Machine-learning estimates, not calculations

We ran surrogate HSE06 on Ge on Zn's site next to Ti on Ga's site in InGaZnO4 (P2/m) (an ordered alloy) and found that its binding energy for E_F pinned at the conduction band's bottom is -0.59 eV. We ran surrogate HSE06 on interstitial sodium paired with an extra, interstitial nickel atom in zinc-blende SiGe (F-43m) (an ordered alloy) and found that its neutral binding energy is 0.12 eV. We ran ML-predicted HSE06 on a Cr_i interstitial beside a F atom occupying an O site in β-Ga2O3 (C2/m) and found that its complex binding energy, F_O(+1) + Cr_i(0) → F_O–Cr_i(+1) is 0.17 eV. We ran estimated HSE06 on substitutional Nb on the C site next to Si occupying one C site in C (Fd-3m) and found that its binding energy (positive if they attract) (Nb_C(+1) + Si_C(0) → Nb_C–Si_C(+1)) is -1.36 eV. When a nearest-neighbor pair of a V_O vacancy and Re in place of one Si atom in sinoite (Si2N2O) is calculated with ML-HSE06, the E_B (neutral) is 1.43 eV. We ran estimated HSE06 on Ca on the Hf sublattice in the first coordination shell of a single Al atom replacing Hf in polar orthorhombic HfO2 and found that its binding energy associated with Al_Hf(0) + Ca_Hf(0) → Al_Hf–Ca_Hf(0) is 1.23 eV. When P on Ga's site next to interstitial Ga in α-GaN is calculated with ML-HSE06, the binding energy when E_F lies at the valence band's top is -2.37 eV. When In at a Zr site next to Sc on the Zr site in baddeleyite (ZrO2) is calculated with ML-HSE06, the pair binding energy for a Fermi level at the host's own trapped hole's level is 0.61 eV.